# Output of a DFT surrogate for possibly hypothetical materials (not first-principles results)

melt-quenched amorphous Co60Si12B22P6 (at.%) by ML-DFT-r2SCAN (remark: a learned potential made the glass; the modulus is about 15% above a fully relaxed glass's) => Young's modulus 197 GPa
melt-quenched amorphous Ga11Sb35Te40Se14 (at.%) by ML-r2SCAN+rVV10 (remark: a learned potential made the glass) => Young's modulus 22.9 GPa
amorphous B55Si25Ta20 oxynitride with 32% N by ML-r2SCAN+rVV10 (remark: a learned potential made the glass) => Young's modulus 79 GPa
melt-quenched amorphous Si63Sb14Se23 (at.%) by ML-r2SCAN+rVV10 (remark: a learned potential made the glass) => Young's modulus 55 GPa
melt-quenched amorphous Ge18As23Te59 (at.%) by ML-r2SCAN+rVV10 (remark: a learned potential made the glass) => Young's modulus 20.4 GPa
melt-quenched amorphous (Ta2O5)0.85(Nb2O5)0.15 by ML-r2SCAN+rVV10 (remark: a learned potential made the glass) => Young's modulus 88 GPa
melt-quenched amorphous Ge26Sb33S41 (at.%) by ML-r2SCAN+rVV10 (remark: a learned potential made the glass) => Young's modulus 29.3 GPa
amorphous Ni51La34Bi15 oxide by ML-r2SCAN+rVV10 (remark: a learned potential made the glass) => Young's modulus 71 GPa
melt-quenched amorphous (La2O3)0.5(Nb2O5)0.318(SiO2)0.182 by ML-r2SCAN+rVV10 (remark: a learned potential made the glass) => Young's modulus 77 GPa
melt-quenched amorphous Si0.79La0.18Al0.03O1.402N0.329 by ML-r2SCAN+rVV10 (remark: a learned potential made the glass) => Young's modulus 91 GPa
melt-quenched amorphous Zr7Si56N37 (at.%, ρ = 3.084 g/cm³) by ML-r2SCAN+rVV10 (remark: a learned potential made the glass) => Young's modulus 216 GPa
a-Co78Sc18Mo4 (at.%) by ML-DFT-r2SCAN (remark: a learned potential made the glass; the modulus is about 15% above a fully relaxed glass's) => Young's modulus 123 GPa
amorphous In5Te78S17 by ML-r2SCAN+rVV10 (remark: a learned potential made the glass) => Young's modulus 19.7 GPa
amorphous Ni70Si25Ta5 by ML-DFT-r2SCAN (remark: a learned potential made the glass; the modulus is about 15% above a fully relaxed glass's) => Young's modulus 138 GPa
melt-quenched amorphous As43P27Se30 (at.%) by ML-r2SCAN+rVV10 (remark: a learned potential made the glass) => Young's modulus 21.4 GPa
amorphous Si19As5Se76 by ML-r2SCAN+rVV10 (remark: a learned potential made the glass) => Young's modulus 11.7 GPa